Surrogate-model predictions

crystal & space group & system & theory & result \\
\hline
β-Ga2O3 & - & interstitial N beside W on the Ga site & surrogate HSE06 & binding energy when E_F lies at the host's own trapped hole's level -3.09 eV \\
alpha-SnO & P4/nmm & Mn_Sn-H_i complex & estimated HSE06 & binding energy, neutral complex from neutral partners 0.69 eV \\
2H-WSe2 & P63/mmc & single Ti atom replacing W with Li at an interstitial site as its nearest neighbour & estimated HSE06 & binding energy for all-neutral constituents 1.74 eV \\
monoclinic ZrO2 & P21/c & Mo occupying one Zr site as a nearest neighbour of Ti occupying one Zr site & estimated HSE06 & binding energy (positive if they attract) (Mo_Zr(-1) + Ti_Zr(-1) → Mo_Zr–Ti_Zr(-2)) -0.11 eV \\
zincite (ZnO) & - & one Na atom in an interstitial position directly beside F at an interstitial site & estimated HSE06 & binding energy (positive if they attract) (F_i(0) + Na_i(+1) → F_i–Na_i(+1)) 0.37 eV \\
wurtzite AlN & - & nearest-neighbor pair of Y at an Al site and substitutional Te on the N sublattice & ML-HSE06 & binding energy of the complex formed via Te_N(+1) + Y_Al(0) → Te_N–Y_Al(+1) 0.18 eV \\
diamond-cubic Ge & Fd-3m & Te on Ge's site next to vanadium (V, which isn't a vacancy) on Ge's site & ML-predicted HSE06 & binding energy (positive if they attract) (between neutral defects) 1.88 eV \\
rutile GeO2 & P42/mnm & As_Ge-Se_O complex & ML-estimated HSE06 & reaction energy gain for As_Ge(+1) + Se_O(+1) → As_Ge–Se_O(+2) -0.25 eV \\